# Estimates from a network trained on simulations for materials that may not exist (not calculations)

| crystal | symmetry | functional | lowest plasma frequency [eV] |
|---|---|---|---|
| Ta2PdS2 | Ibam | ML-r2SCAN | 1.77 |
| Ta3VTi2 | P4/mmm | ML-r2SCAN | 2.88 |